{"formula": "hexagonal Mg₂Cd₄Hg₇S₁₃", "sg": "P6₃, No. 173", "xc": "ML-HSE06", "estimated energy band gap [eV]": 1.58}